# Surrogate-model predictions for known or invented materials (not simulated directly)

| compound | method | remark | result |
|---|---|---|---|
| GeSn (Sn fraction 0.125)/Sn heterostructure on a (001) Si substrate | ML-HSE06 with spin–orbit coupling | this method failed a lab check | E_v(Ge0.875Sn0.125) - E_v(Sn) 0.20 eV |
| GaAsSb (Sb fraction 0.5)/ZnCdSe (Zn fraction 0.375) heterostructure on a (110) GaSb substrate | ML-HSE06 with spin–orbit coupling | this method failed a lab check | E_v(GaAs0.5Sb0.5) - E_v(Zn0.375Cd0.625Se) 1.24 eV |